To the reader: each result here is what a machine-learned model estimates the named functional would give, not a calculation or measurement. Some random noise has been added.

According to ML-estimated r2SCAN, the interface segregation energy for As occupying one Si site at the plane of contact between Er5Si3 and Si(001) (remark: an idealized interface) equals about -1.5 eV.
The best-site segregation energy obtained with ML-estimated r2SCAN for the Sc (hcp)/Ge(001) heterointerface hosting Sc at an interstitial site (remark: an idealized interface) is about -0.70 eV.
Density functional theory with ML-estimated r2SCAN puts the dopant segregation energy (positive if the dopant prefers the semiconductor interior to every interface site) for Nb at an interstitial site at the interface between Ta and Si(110) (remark: an idealized interface) at -2.3 eV.
Note that the ML-estimated r2SCAN interface segregation energy (lowest-energy interface site minus semiconductor bulk site) for an interface between TaSi2 and SiGe(110) containing one Ga atom in place of a host Si atom (remark: an idealized interface) is about -0.5 eV.
The segregation energy (final minus initial energy as the dopant leaves the semiconductor interior for the best interface site) that ML-estimated r2SCAN assigns to amorphous ZrO1.71N0.19 on SiGe3(001) with the Ni interstitial at the interface (remark: an idealized interface; a learned potential made the glass) is -0.99 eV.
For reference, the ML-estimated r2SCAN dopant segregation energy for a single H interstitial at the boundary between Ge(111) and a film of Gd3Si5 (remark: an idealized interface) is -2.03 eV.
As for C on the Si sublattice where YRh2 (relaxed from COD 1537870) meets Si(001) (remark: an idealized interface), the interface segregation energy (lowest-energy interface site minus semiconductor bulk site) with ML-estimated r2SCAN comes out at -1.4 eV.
With ML-estimated r2SCAN, the best-site segregation energy for an interface between Y2C (relaxed from COD 1531888) and Si(001) containing an interstitial N atom (remark: an idealized interface) is -3.46 eV.
Q: What is the ML-estimated r2SCAN segregation energy (final minus initial energy as the dopant leaves the semiconductor interior for the best interface site) for an interface between amorphous Ca0.8Ge0.2O1.2 and SiGe(001) containing a single Cr interstitial (remark: an idealized interface; a learned potential made the glass)? A: -1.5 eV.
The table lists the ML-estimated r2SCAN interfacial dopant segregation energy for O at an interstitial site sitting between the Mo film and the SiGe(001) surface (remark: an idealized interface) as about -2.3 eV.
